# A fitted model's guesses for possibly hypothetical materials

We ran ML-DFT-r2SCAN on amorphous Ni86La14 oxynitride with 90% N (remark: a learned potential made the glass) and found that its total dielectric constant (electronic + ionic) is 17.9.

When cubic Pd$_{3}$Sn(110) deposited on rhombohedral Al$_{2}$O$_{3}$(01$\bar{1}$2), lattice match 3 is calculated with ML-r²SCAN+rVV10 (remark: this method failed a lab check), the work of separation is 1.32 J/m².

When orthorhombic In$_{2}$Cu$_{9}$La$_{3}$ (Immm) is calculated with ML-DFT-r2SCAN, the predicted band gap E$_{g}$ is 0.00 eV.

When N on the K site in tetragonal K$_{2}$N$_{3}$Br (P4/mbm) is calculated with ML-DD-RSH-CAM (remark: further charges may be stable), the (0/1-) CTL above the VBM is 4.76 eV.

We ran an ML model of a dielectric-dependent hybrid + SOC on the interface of Ba$_{0.5}$Sr$_{0.5}$TiO$_{3}$ with BaTiO$_{3}$ on a (001) GdScO$_{3}$ substrate (remark: this method failed a lab check) and found that its conduction band lineup (BaTiO$_{3}$ measured from Ba$_{0.5}$Sr$_{0.5}$TiO$_{3}$) is -0.08 eV.

We ran ML-DFT-r2SCAN on tetragonal W$_{6}$LiKO$_{18}$F$_{2}$ (I$\bar{4}$) and found that its static dielectric constant ε$_{0}$ is 26.4.

We ran ML-r²SCAN+D3 on amorphous Ge$_{59}$Sb$_{41}$ (at.%) (remark: a learned potential made the glass) and found that its energy of formation per atom is -0.03 eV per atom.

When monoclinic Ca$_{2}$Ta$_{2}$SiGe$_{3}$Ir$_{10}$ (Cm) is calculated with ML-DFT-r2SCAN, the Drude plasma frequency is 2.36 eV.